Estimates for ideal, clean interfaces

We ran ML-r2SCAN+rVV10 on Li2Te(110) on a SrCN2(01-12) substrate and found that its work of separation is 0.4 J/m².